{"formula": "Mo3GeGa5B3", "sg": "Cmcm", "xc": "ML-DFT (r2SCAN)", "bulk modulus B0 [GPa]": 172}
{"formula": "Ir₂TiZn₂", "sg": "I4mm, No. 107", "xc": "ML-DFT (r2SCAN)", "bulk modulus B0 [GPa]": 200}
{"formula": "TiTa₂Nb₂Ni₁₄Te", "sg": "I4mm, No. 107", "xc": "ML-DFT (r2SCAN)", "bulk modulus B0 [GPa]": 172}
{"formula": "La₄Mg₂Zn₆In₅Ga₁₅", "sg": "C2, No. 5", "xc": "ML-DFT (r2SCAN)", "bulk modulus B0 [GPa]": 64}
{"formula": "AgZr₈", "sg": "I4/mmm, No. 139", "xc": "ML-DFT-PBEsol", "bulk modulus B0 [GPa]": 101}
{"formula": "Rb₂UZrO₆", "sg": "Fm3̄m, No. 225", "xc": "ML-r2SCAN+rVV10", "bulk modulus B0 [GPa]": 151}
{"formula": "Sr₂ZnSbAs", "sg": "P2₁/m, No. 11", "xc": "ML-r2SCAN+rVV10", "bulk modulus B0 [GPa]": 36.8}
{"formula": "Ba₃Hf₅N₈", "sg": "R3̄m, No. 166", "xc": "ML-DFT (r2SCAN)", "bulk modulus B0 [GPa]": 167}
{"formula": "Y3Al2Ga4Pd21", "sg": "I4/mmm", "xc": "ML-DFT (r2SCAN)", "bulk modulus B0 [GPa]": 154}
{"formula": "La₅Au₂Bi", "sg": "I4/mcm, No. 140", "xc": "ML-DFT (r2SCAN)", "bulk modulus B0 [GPa]": 49.3}
{"formula": "Ac₂PSe", "sg": "Pbam, No. 55", "xc": "ML-DFT (r2SCAN)", "bulk modulus B0 [GPa]": 66}
{"formula": "Ba₅Ge₂S", "sg": "I4/mcm, No. 140", "xc": "ML-DFT (r2SCAN)", "bulk modulus B0 [GPa]": 26.4}
{"formula": "ScAlSi₈W₁₆", "sg": "P4̄, No. 81", "xc": "ML-r2SCAN+rVV10", "bulk modulus B0 [GPa]": 257}
{"formula": "Ni₃NbO₆", "sg": "P1, No. 1", "xc": "ML-r2SCAN+U", "bulk modulus B0 [GPa]": 172}
{"formula": "TiWGa", "sg": "P6₃/mmc, No. 194", "xc": "ML-DFT-PBEsol", "bulk modulus B0 [GPa]": 192}
{"formula": "Sr₄Pd₃Si", "sg": "Pmm2, No. 25", "xc": "ML-DFT (r2SCAN)", "bulk modulus B0 [GPa]": 39.5}
{"formula": "dicobalt boride", "sg": "I4/mcm, No. 140", "xc": "ML-r2SCAN+rVV10", "bulk modulus B0 [GPa]": 279}
{"formula": "K7GaMo5O20", "sg": "P-4", "xc": "ML-r2SCAN+U+rVV10", "bulk modulus B0 [GPa]": 28.4}
{"formula": "ZrAg6Zn6", "sg": "Immm", "xc": "ML-DFT (r2SCAN)", "bulk modulus B0 [GPa]": 108}
{"formula": "Sr₃Ga₂WO₉", "sg": "P3̄m1, No. 164", "xc": "ML-DFT (r2SCAN)", "bulk modulus B0 [GPa]": 172}
{"formula": "ScHfWO6", "sg": "P42nm", "xc": "ML-r2SCAN+U", "bulk modulus B0 [GPa]": 221}
{"formula": "BaMnO(BO₃)", "sg": "Pnma, No. 62", "xc": "ML-r2SCAN+U", "bulk modulus B0 [GPa]": 94}
{"formula": "Sr₂Ir₄Sn₃Ge", "sg": "Pbcm, No. 57", "xc": "ML-DFT (r2SCAN)", "bulk modulus B0 [GPa]": 118}
{"formula": "Zr3Sc5Be2V4C10", "sg": "P3m1", "xc": "ML-DFT (r2SCAN)", "bulk modulus B0 [GPa]": 173}
{"formula": "Pd₅TlTe", "sg": "P4/mmm, No. 123", "xc": "ML-r2SCAN+rVV10", "bulk modulus B0 [GPa]": 144}
{"formula": "Y₃Ni₂Si₂", "sg": "Pbcm, No. 57", "xc": "ML-DFT (r2SCAN)", "bulk modulus B0 [GPa]": 95}
{"formula": "Ru11Si28", "sg": "R-3m", "xc": "ML-DFT (r2SCAN)", "bulk modulus B0 [GPa]": 178}
{"formula": "Tl4Co2Se9", "sg": "P422", "xc": "ML-DFT (r2SCAN)", "bulk modulus B0 [GPa]": 37.3}
{"formula": "LaGd(PO₄)₂", "sg": "I4̄m2, No. 119", "xc": "ML-r2SCAN+U", "bulk modulus B0 [GPa]": 132}
{"formula": "Y₈MnFe₄Sc₂AlO₂₄", "sg": "I4₁, No. 80", "xc": "ML-DFT (r2SCAN)", "bulk modulus B0 [GPa]": 173}
{"formula": "magnesium selenide", "sg": "I4̄3m, No. 217", "xc": "ML-r2SCAN+rVV10", "bulk modulus B0 [GPa]": 45.9}
{"formula": "LaYZn₉Au₃", "sg": "P2₁/m, No. 11", "xc": "ML-DFT (r2SCAN)", "bulk modulus B0 [GPa]": 95}